RuSbTe (C2) / ML-DFT-HSE06 / electronic contribution to the dielectric constant 18.4
CuMoF5 (P-4m2) / ML-DFT-HSE06 / electronic contribution to the dielectric constant 2.95
Hg4Sn23 (I-43m) / ML-DFT-r2SCAN / optical dielectric constant calculated with r2SCAN 24.0
Hg2Ta2O7 (C2/c) / ML-DFT-r2SCAN / electronic contribution to the dielectric constant 5.26
VCu2BiHO6 (P1) / ML-DFT-r2SCAN / optical dielectric constant calculated with r2SCAN 6.50
Dy4N2Te3 (P21/c) / ML-DFT-r2SCAN / electronic contribution to the dielectric constant 7.86
Ag3AsSe3 (R3c) / ML-DFT-r2SCAN / electronic contribution to the dielectric constant 9.0
Y2Mg6Zn4O13 (P-3m1) / ML-r2SCANh / electronic contribution to the dielectric constant 3.45
CuCoN2O7 (P-1) / ML-DFT-HSE06 / electronic contribution to the dielectric constant 3.23
Mg3Al2Cr4Ge3O18 (I-42d) / ML-r2SCAN+U and HSE06 / electronic contribution to the dielectric constant 3.58
ordered AlP0.25As0.75 (P-43m) / ML-DFT-HSE06 / electronic contribution to the dielectric constant 7.96
HoTiO3Cl (C2/m) / ML-DFT-r2SCAN / electronic contribution to the dielectric constant 4.29
Na7Ti8Re7NiO46 (P1) / ML-DFT-r2SCAN / optical dielectric constant calculated with r2SCAN 4.43
MgCd2Te3 (Imm2) / ML-DFT-r2SCAN / optical dielectric constant calculated with r2SCAN 6.44
Tl4Ta2O7 (P-3m1) / ML-HSE06, on the structure from r2SCAN / ion-clamped dielectric constant from the HSE06 hybrid functional 4.25
Li2CuVSe2S2 (P2) / ML-DFT-r2SCAN / optical dielectric constant calculated with r2SCAN 5.03
NaBI4 (P42/nmc) / ML-DFT-HSE06 / electronic contribution to the dielectric constant 3.69
barium dysprosium niobate (P21/c) / ML-DFT-r2SCAN / electronic contribution to the dielectric constant 4.48
AgGaSi2P4 (Pc) / ML-DFT-HSE06 / electronic contribution to the dielectric constant 10.1
AlTl5Ag5BiTe8 (Pnma) / ML-r2SCAN and r2SCAN+rVV10 / electronic contribution to the dielectric constant 13.9
Li2BBrO5 (I212121) / ML-DFT-HSE06 / electronic contribution to the dielectric constant 2.64
RbNaZn2As2 (C2/c) / ML-DFT-HSE06 / electronic contribution to the dielectric constant 8.3
Ba2CuWO6 (I-4m2) / ML-r2SCAN+U and HSE06 / electronic contribution to the dielectric constant 4.46
Rb3FeTe2 (Pbam) / ML-DFT-r2SCAN / optical dielectric constant calculated with r2SCAN 4.45